ML estimates for materials that may not exist (not calculations):

We ran ML-r2SCAN with HSE06 band edges on c-BN(001) covered by MoPt2Si3 (remark: this method failed a lab check) and found that its φBn is 3.09 eV.
We ran ML-r²SCAN on crystalline MnAlN2/a-HfO2 (remark: a learned potential made the glass; this method failed a lab check) and found that its Φm,eff is 3.93 eV.
When SiGe(110) covered by Cr3Ga is calculated with ML-r²SCAN, the interfacial energy is 1.31 J/m2.
We ran ML-r2SCAN with HSE06 band edges on Sn on Ga's site in ZnGa2O(BO3)2 (space group R32) (remark: further charges may be stable) and found that its transition level ε(0/+) measured from the VBM is 3.93 eV.
We ran ML-r2SCAN+rVV10 on CuPd(110) on BeO(10−10) (wurtzite structure) (remark: this method failed a lab check) and found that its ideal work of separation is 0.88 J/m2.
When Al4Fe10Ni5Ge3Bi2 (space group P4/nmm) is calculated with ML-GGA-PBEsol, the predicted electronic band gap is 0.00 eV.
We ran ML-r²SCAN on a dilute Rh solute in Hf (space group P63/mmc) and found that its solution energy E_sol (elemental solute reference) is -0.20 eV.
When Mg4AsSe3 (space group R-3m) is calculated with an ML model of an optimally tuned hybrid with spin-orbit coupling, the predicted electronic band gap is 1.11 eV.
We ran ML-r²SCAN on the (010) surface plane of In2Ni2O5 (space group P1) (from the bulk band edges) and found that its IP is 5.66 eV.
When the (01-18) surface plane of ScLiTe2 (space group R-3m) is calculated with ML-r2SCAN+rVV10, the IP is 5.09 eV.
When C16H12F3NO3 (space group P-1) is calculated with ML-r2SCAN+rVV10, the effective mass of a hole (m*h) is 11.9 m_0.
We ran ML-HSE06+SOC on the InGaAs (In fraction 0.8125)/In0.6875Al0.3125As0.375P0.625 heterojunction, strained to In0.8125Ga0.1875As (001) (remark: this method failed a lab check) and found that its ΔEv (In0.8125Ga0.1875As relative to In0.6875Al0.3125As0.375P0.625) is 0.26 eV.
When SnZrCs2S4 (space group Cmmm) is calculated with ML-HSE, the predicted electronic band gap is 0.82 eV.
When Ge(100) covered by IrTe2 is calculated with ML-r2SCAN with HSE06 band edges (remark: this method failed a lab check), the φBn is 0.64 eV.
When In3WO9B (space group P63) is calculated with ML-HSE, the formation energy is -1.92 eV atom⁻¹.
We ran ML-r²SCAN on Pt3Sr/a-ZrO2 (remark: a learned potential made the glass; this method failed a lab check) and found that its Φm,eff is 4.00 eV.